Rough figures, taken from calculations and perturbed at random

We ran approximate HSE06 hybrid DFT on Sc on Hf's site next to a vacancy of O in HfO2 (Pca21) and found that its pairing energy for (Sc$_{Hf}$-V$_{O}$)$^{0}$ formed from Sc$_{Hf}^{1-}$ + V$_{O}^{1+}$ (positive means attraction) is 0.03 eV.